Mn2IrPd2Be(0 1 1) (space group Pm) by ML-r²SCAN -> workfunction 4.33 eV